{"formula": "Cs2Li2CeO4", "sg": "C2/m", "case": "(10-1) surface, from the bulk band edges", "xc": "ML-r2SCAN", "ionization potential (IP) [eV]": 3.26}
{"formula": "SrSiTeO6", "sg": "P-31c", "case": "(10-11) surface, from the bulk band edges", "xc": "ML-HSE06", "ionization potential (IP) [eV]": 8.30}
{"formula": "ThCuNaS₃ (1 3 0) surface", "sg": "Cmcm", "case": "from the bulk band edges", "xc": "ML-HSE06", "ionization potential (IP) [eV]": 5.47}
{"formula": "AlZnPSe (2 0 1) surface", "sg": "P4/mbm", "case": "from the bulk band edges", "xc": "ML-HSE06", "ionization potential (IP) [eV]": 6.12}
{"formula": "Na3BTe3", "sg": "C2/c", "case": "(10-1) surface, from the bulk band edges", "xc": "ML-HSE06", "ionization potential (IP) [eV]": 4.79}
{"formula": "PdHo₂BaO₅ (1 0 1) surface", "sg": "P4/mbm", "case": "from the bulk band edges", "xc": "ML-r2SCAN", "remark": "4f levels left out", "ionization potential (IP) [eV]": 4.34}
{"formula": "RbBa4Sb3O", "sg": "I4/mcm", "case": "(112) surface, from the bulk band edges", "xc": "ML-r2SCAN+rVV10", "ionization potential (IP) [eV]": 2.40}
{"formula": "Ca₅GeP₂ (10-11) surface", "sg": "P6₃/mmc", "case": "from the bulk band edges", "xc": "ML-r2SCAN", "ionization potential (IP) [eV]": 2.65}
{"formula": "B₄CON₂ (1 0 0) surface", "sg": "I-42m", "case": "from the bulk band edges", "xc": "ML-HSE06", "ionization potential (IP) [eV]": 7.00}
{"formula": "Zn₄H₆N₁₂Te (1 1 0) surface", "sg": "I-43m", "case": "from the bulk band edges", "xc": "ML-HSE06", "ionization potential (IP) [eV]": 6.84}
{"formula": "Ba₂P₆O₁₇ (0 0 1) surface", "sg": "P2₁", "case": "from the bulk band edges", "xc": "ML-HSE06", "ionization potential (IP) [eV]": 9.08}
{"formula": "As(OH)2I·2H2O", "sg": "C2/c", "case": "(11-1) surface, from the bulk band edges", "xc": "ML-HSE06", "ionization potential (IP) [eV]": 7.00}
{"formula": "Cs₂Ga₂O₉P₂ (0 0 1) surface", "sg": "P-1", "case": "from the bulk band edges", "xc": "ML-r2SCAN", "ionization potential (IP) [eV]": 6.59}
{"formula": "Li12UN6", "sg": "R-3", "case": "(21-31) surface, from the bulk band edges", "xc": "ML-r2SCAN", "ionization potential (IP) [eV]": 2.97}
{"formula": "RuAgF₆ (1 1 2) surface", "sg": "P-1", "case": "from the bulk band edges", "xc": "ML-HSE06", "ionization potential (IP) [eV]": 9.06}
{"formula": "ZnSe₂ (zinc diselenide)", "sg": "Pnnm", "case": "(0 0 1) face, from the bulk band edges", "xc": "ML-HSE06", "ionization potential (IP) [eV]": 5.31}
{"formula": "CdAg₂SiTe₂Se₂ (0 0 1) surface", "sg": "C2", "case": "from the bulk band edges", "xc": "ML-HSE06", "ionization potential (IP) [eV]": 5.52}
{"formula": "InCrO4F", "sg": "C2/m", "case": "(100) surface, from the bulk band edges", "xc": "ML-HSE06", "ionization potential (IP) [eV]": 9.91}
{"formula": "TmTlTe₂ (01-12) surface", "sg": "R-3m", "case": "from the bulk band edges", "xc": "ML-HSE06", "remark": "4f levels left out", "ionization potential (IP) [eV]": 4.80}
{"formula": "Na₂HfCl₆ (sodium hexachlorohafnate)", "sg": "R-3", "case": "(01-12) face, from the bulk band edges", "xc": "ML-r2SCAN+rVV10", "ionization potential (IP) [eV]": 7.86}
{"formula": "CaSiO₃ (calcium metasilicate)", "sg": "Cm", "case": "(0 0 1) face, from the bulk band edges", "xc": "ML-HSE06", "ionization potential (IP) [eV]": 7.14}
{"formula": "Ca2TiMoO6", "sg": "P21/c", "case": "(100) surface, from the bulk band edges", "xc": "ML-r2SCAN+U", "ionization potential (IP) [eV]": 4.49}
{"formula": "CdMg₂O₂Cl₂ (2 1 0) surface", "sg": "Pbcn", "case": "from the bulk band edges", "xc": "ML-r2SCAN+rVV10", "ionization potential (IP) [eV]": 6.90}
{"formula": "Ga₉Cs₄S₉ (0 1 0) surface", "sg": "P-1", "case": "from the bulk band edges", "xc": "ML-HSE06", "ionization potential (IP) [eV]": 4.33}